ML-HSE06 gives Si on N's site in C3H4O2N2 (C2/c) (remark: further charges may be stable) a (0/-) acceptor level above the valence band of 3.1 eV. ML-HSE06 gives Se on Cl's site in USn2Cl8 (C2/m) (remark: further charges may be stable) a (0/-) acceptor level above the valence band of 1.3 eV. ML-HSE06 gives V_C in Cu₆C₃As₄S₁₂ (R3) (remark: further charges may be stable) a (0/-) acceptor level above the valence band of 0.7 eV. ML-r2SCAN with HSE06 band edges gives B_Ge in zinc metagermanate (R3c) (remark: further charges may be stable) a (0/-) acceptor level above the valence band of 1.1 eV. ML-HSE06 gives vanadium at the rhodium position in CuRhO₂ (R3̄m) (remark: further charges may be stable) a (0/-) acceptor level above the valence band of 1.8 eV. ML-r2SCAN with HSE06 band edges predicts that Oᵢ in Ca₂₃Zr₇ZnAs₃O₄₄ (R3̄) (remark: further charges may be stable) has a (0/-) acceptor level above the valence band of 0.9 eV. ML-HSE06 predicts that N on O's site in Sr2Zn2O2SeS (P3m1) (remark: further charges may be stable) has a (0/-) acceptor level above the valence band of 1.7 eV. ML-HSE06 gives C on P's site in Ca4GeP4 (P42/nmc) (remark: further charges may be stable) a (0/-) acceptor level above the valence band of 0.6 eV. ML-r2SCAN with HSE06 band edges predicts that Mn_Al in BABF (P6̄2c) (remark: further charges may be stable) has a (0/-) acceptor level above the valence band of 4.5 eV. ML-HSE06 gives Oᵢ in magnesium aluminum oxide (P6₃) (remark: further charges may be stable) a (0/-) acceptor level above the valence band of 3.0 eV. ML-DD-RSH-CAM gives Mn_In in indium antimonate (P2₁/c) (remark: further charges may be stable) a (0/-) acceptor level above the valence band of 2.9 eV. ML-HSE06 gives V_O in SrPt₃O₆ (Cmmm) (remark: further charges may be stable) a (0/-) acceptor level above the valence band of 0.3 eV. ML-HSE06 gives Pᵢ in MgAl₂GeP₄ (Pmn2₁) (remark: further charges may be stable) a (0/-) acceptor level above the valence band of 1.3 eV. ML-r2SCAN with HSE06 band edges predicts that N on S's site in OsPt2S4 (P2/m) (remark: further charges may be stable) has a (0/-) acceptor level above the valence band of 0.2 eV. ML-r2SCAN+rVV10 with HSE06 band edges predicts that Se_Si in Ca₂SiSe₄ (Ama2) (remark: further charges may be stable) has a (0/-) acceptor level above the valence band of 1.9 eV. ML-r2SCAN with HSE06 band edges gives C_P in IrAsP (P2₁/c) (remark: further charges may be stable) a (0/-) acceptor level above the valence band of 0.0 eV.